Surrogate-model predictions for real and hypothetical materials (not first-principles results).

crystalline TaN on amorphous HfSiO4 with 2 O/nm² between them by ML-r²SCAN (remark: a learned potential made the glass) -> work of separation W_sep without relaxation 1.3 J/m2
crystalline W₃AlN₄/a-HfSiO₄, with 4.5 interfacial O atoms per nm² by ML-r²SCAN (remark: a learned potential made the glass) -> work of separation W_sep without relaxation 3.0 J/m2
Be₃Ta/a-HfO₂ by ML-r²SCAN (remark: a learned potential made the glass) -> work of separation W_sep without relaxation 3.4 J/m2
crystalline Mo₃WN₄/a-Al₂O₃ by ML-r²SCAN (remark: a learned potential made the glass) -> work of separation W_sep without relaxation 1.7 J/m2
Fe₃Nb/a-HfSiO₄, with 4.5 interfacial O atoms per nm² by ML-r²SCAN (remark: a learned potential made the glass) -> work of separation W_sep without relaxation 1.8 J/m2
crystalline Zr3HfCu4 on amorphous ZrO2 with 7 O/nm² between them by ML-r²SCAN (remark: a learned potential made the glass) -> work of separation W_sep without relaxation 3.8 J/m2
largely disordered Y₃Fe/a-SiO₂ by ML-r²SCAN (remark: a learned potential made the glass) -> work of separation W_sep without relaxation 3.7 J/m2
crystalline Ti₃Nb/a-Al₂O₃, with 7 interfacial O atoms per nm² by ML-r²SCAN (remark: a learned potential made the glass) -> work of separation W_sep without relaxation 2.3 J/m2
Mo₃Sn/a-HfO₂, with 7 interfacial O atoms per nm² by ML-r²SCAN (remark: a learned potential made the glass) -> work of separation W_sep without relaxation 2.3 J/m2
largely disordered NiNb/a-HfSiO₄ by ML-r²SCAN (remark: a learned potential made the glass) -> work of separation W_sep without relaxation 2.4 J/m2
Hf₃Rh/a-ZrO₂ by ML-r²SCAN (remark: a learned potential made the glass) -> work of separation W_sep without relaxation 4.2 J/m2
PtSi/a-Al₂O₃, with 7 interfacial O atoms per nm² by ML-r²SCAN (remark: a learned potential made the glass) -> work of separation W_sep without relaxation 2.8 J/m2
Y₃Zr/a-ZrO₂, with 2 interfacial O atoms per nm² by ML-r²SCAN (remark: a learned potential made the glass) -> work of separation W_sep without relaxation 4.7 J/m2
W₃Hf/a-HfO₂ by ML-r²SCAN (remark: a learned potential made the glass) -> work of separation W_sep without relaxation 3.4 J/m2
crystalline HfNbC₂/a-ZrO₂ by ML-r²SCAN (remark: a learned potential made the glass) -> work of separation W_sep without relaxation 2.0 J/m2
crystalline W₃HfN₄/a-HfSiO₄, with 2 interfacial O atoms per nm² by ML-r²SCAN (remark: a learned potential made the glass) -> work of separation W_sep without relaxation 1.3 J/m2
crystalline CuRh/a-Al₂O₃, with 2 interfacial O atoms per nm² by ML-r²SCAN (remark: a learned potential made the glass) -> work of separation W_sep without relaxation 1.5 J/m2
largely disordered AgAl/a-HfO₂ by ML-r²SCAN (remark: a learned potential made the glass) -> work of separation W_sep without relaxation 2.0 J/m2
Hf₃Si/a-HfSiO₄ by ML-r²SCAN (remark: a learned potential made the glass) -> work of separation W_sep without relaxation 2.5 J/m2
largely disordered BaRe/a-Al₂O₃, with 7 interfacial O atoms per nm² by ML-r²SCAN (remark: a learned potential made the glass) -> work of separation W_sep without relaxation 2.2 J/m2
crystalline AgNi/a-HfO₂ by ML-r²SCAN (remark: a learned potential made the glass) -> work of separation W_sep without relaxation 1.0 J/m2
Hf₃Fe/a-Al₂O₃ by ML-r²SCAN (remark: a learned potential made the glass) -> work of separation W_sep without relaxation 3.6 J/m2
TaW/a-Al₂O₃ by ML-r²SCAN (remark: a learned potential made the glass) -> work of separation W_sep without relaxation 2.9 J/m2
Lu on amorphous ZrO2 with 2 O/nm² between them by ML-r²SCAN (remark: a learned potential made the glass) -> work of separation W_sep without relaxation 5.4 J/m2
crystalline Ti₃ZrC₄/a-SiO₂ by ML-r²SCAN (remark: a learned potential made the glass) -> work of separation W_sep without relaxation 1.1 J/m2
crystalline Cr3Hf on amorphous ZrO2 with 7 O/nm² between them by ML-r²SCAN (remark: a learned potential made the glass) -> work of separation W_sep without relaxation 3.5 J/m2
crystalline Al/a-ZrO₂, with 7 interfacial O atoms per nm² by ML-r²SCAN (remark: a learned potential made the glass) -> work of separation W_sep without relaxation 3.6 J/m2
Be₃Zr/a-HfO₂ by ML-r²SCAN (remark: a learned potential made the glass) -> work of separation W_sep without relaxation 3.4 J/m2
Sr₃W/a-HfO₂ by ML-r²SCAN (remark: a learned potential made the glass) -> work of separation W_sep without relaxation 2.6 J/m2
Ga₃Be/a-ZrO₂, with 7 interfacial O atoms per nm² by ML-r²SCAN (remark: a learned potential made the glass) -> work of separation W_sep without relaxation 3.7 J/m2
BaZn/a-SiO₂ by ML-r²SCAN (remark: a learned potential made the glass) -> work of separation W_sep without relaxation 2.3 J/m2
Ru/a-SiO₂ by ML-r²SCAN (remark: a learned potential made the glass) -> work of separation W_sep without relaxation 0.9 J/m2